Estimated by a model fitted to DFT

Within estimated r2SCAN+rVV10, the chalcopyrite MgGeP$_{2}$(110)/tetragonal Cu$_{2}$HgGeS$_{4}$(110) interface is found to have a work of separation of 1.02 J/m².